# Predictions of a model fitted to DFT for materials that may not exist

When Sc7In(111) [No. 225] is calculated with ML-RPBE, the work function φ is 3.61 eV.
When S-site O (O_{S}) in ordered Cd0.25Mg0.75S [No. 215] is calculated with ML-r2SCAN with HSE06 band edges (remark: further charges may be stable), the acceptor level (0/−) above Ev is 4.08 eV.
We ran ML-r2SCAN+rVV10 with HSE06 band edges on monolayer ZrNCl on TiS2 (remark: this method failed a lab check) and found that its Ec − EF at the interface is 1.37 eV.
When Fm-3m K2SiF6(110) on I4/m Nb21S8(100) is calculated with ML-r2SCAN+rVV10 (remark: this method failed a lab check), the work of separation W_sep is 0.62 J/m².
We ran an ML model of a dielectric-dependent hybrid + spin-orbit coupling on β-Ga2O3/β-Al1.5Ga0.5O3 on β-Ga2O3(−201) (remark: this method failed a lab check) and found that its conduction band offset of β-Al1.5Ga0.5O3 with respect to β-Ga2O3 is 1.21 eV.
When Sr2AgN [No. 166] is calculated with ML-r2SCAN+rVV10, the electron band mass is 0.227 mₑ.
When La5Ga3Te8 [R-3m] is calculated with ML-HSE06, the estimated bandgap is 0.32 eV.
When 78.8SiO2·15.2Li2O·6.1Al2O3 glass is calculated with ML-r2SCAN with HSE06's shift (remark: a learned potential made the glass; this method failed a lab check), the estimated optical band gap Eg from the Tauc plot is 6.91 eV.
When Hf2O(111) [No. 58] is calculated with ML-r2SCAN+rVV10, the work function φ is 3.79 eV.
We ran ML-HSE06 + spin-orbit coupling on InAs0.1875P0.8125/In0.1875Al0.5625Ga0.25As on InP(001) (remark: this method failed a lab check) and found that its valence band offset of InAs0.1875P0.8125 with respect to In0.1875Al0.5625Ga0.25As is -0.13 eV.
We ran ML-r2SCAN+rVV10 with HSE06 band edges on Bi2Se3O10(100) grown on rhombohedral BaTiO3(11-20) and found that its valence band offset of Bi2Se3O10 with respect to BaTiO3 is -0.60 eV.
We ran ML-HSE06 on Ge2ON2(130) [No. 36] (from the bulk band edges) and found that its VBM depth below vacuum is 8.53 eV.
When Ba7NaS16 [No. 2] is calculated with ML-HSE06, the electronic part of the relative permittivity (εel) is 4.54.
When Mg on the Cs site (Mg_{Cs}) in CsErMgTe3 [No. 63] is calculated with ML-HSE06 (remark: further charges may be stable; 4f levels left out), the donor level (+/0) above Ev is 1.48 eV.
We ran ML-r2SCAN+rVV10 with HSE06 band edges on Te-site I (I_{Te}) in BiInTeS2 [No. 11] (at the defect's most favorable μ limit) (remark: further charges may be stable) and found that its formation energy with the Fermi level at midgap is 0.18 eV.
When the (211) surface of Ca6Al6Si7Ru2 [Ima2] is calculated with ML-r2SCAN, the work function φ is 3.62 eV.
We ran ML-r2SCAN+rVV10 on YZn2PN4 [No. 121] and found that its modulus of rigidity is 80 GPa.
We ran ML-r2SCAN on Cr6H16C6BrN2O3 [No. 2] and found that its total (electronic + ionic) dielectric constant is 5.70.
We ran ML-r2SCAN on BaPt2In5 [No. 71] and found that its bulk modulus B0 is 67 GPa.
When P63/mcm Ti5Si3(10-10) on Fm-3m LiI(111), fit 2 is calculated with ML-r2SCAN+rVV10 with HSE06 band edges (remark: this method failed a lab check), the Ec − EF at the interface is 1.21 eV.
When the Hf(0001)–Zr-terminated SrZrO3(010) interface is calculated with ML-r2SCAN+rVV10 with HSE06 band edges, the Ec − EF at the interface is 1.05 eV.
We ran ML-r2SCAN on Ca2LaScIn12 [No. 164] and found that its ρ(300 K) is 24.3 μΩ cm.
When KLiMo2O6F2 [P-3] is calculated with ML-r2SCAN, the total (electronic + ionic) dielectric constant is 8.9.
When MoZnAl2(116) [No. 139] is calculated with ML-r2SCAN, the work function φ is 4.39 eV.
When a film of ZrB2 on O-terminated diamond(110) is calculated with ML-r2SCAN with HSE06 band edges (remark: this method failed a lab check), the Ec − EF at the interface is 3.18 eV.
When La on Sc's site in Cu2ScLaO4 [P-3m1] is calculated with ML-r2SCAN with HSE06 band edges (remark: further charges may be stable), the donor level (+/0) above Ev is 0.40 eV.
We ran ML-r2SCAN+U on Mn3Sn(SiO4)4 [Pm] and found that its estimated bandgap is 1.60 eV.
We ran ML-r2SCAN on Na2LiP3O9·4H2O [P-1] and found that its estimated bandgap is 6.01 eV.
When the Y(0001)/1L h-BN contact is calculated with ML-r2SCAN+rVV10 with HSE06 band edges (remark: this method failed a lab check), the Ec − EF at the interface is 1.44 eV.
We ran ML-r2SCAN on Ca5GeAs2 [No. 194] and found that its E_f is -1.07 eV per atom.
When MoCoNi [No. 62] is calculated with ML-r2SCAN, the bulk modulus B0 is 241 GPa.
When LaZn6Ga6 [No. 71] is calculated with ML-r2SCAN, the plasma energy is 5.97 eV.